Surrogate-model predictions

1. 4H-SiC [P6_3mc], C_i–Sb_C pair: surrogate HSE06 binding energy (positive if they attract) (between neutral defects) 1.51 eV
2. monoclinic HfO2 [P21/c], Nb on Hf's site next to Nb on Hf's site: ML-estimated HSE06 binding energy (positive if they attract) (Nb_Hf(0) + Nb_Hf(+1) → Nb_Hf–Nb_Hf(+1)) 0.11 eV